Machine-learning estimates:

1. Tl3InSe4 (I-42m), (103) surface: ML-DFT-r2SCAN ionisation energy 4.9 eV
2. La3RhPd2 (Cmmm): ML-DFT-r2SCAN predicted bandgap energy 0.0 eV
3. Na3SrMg5Al3Sb8 (P1): ML-DFT-r2SCAN bulk elastic modulus 35 GPa
4. GaAl2As3 (No. 9), Mg substitutional on Ga: ML-r2SCAN+rVV10 with HSE06 band edges (remark: further charges may be stable) (-/0) thermodynamic transition level above the valence band edge 0.0 eV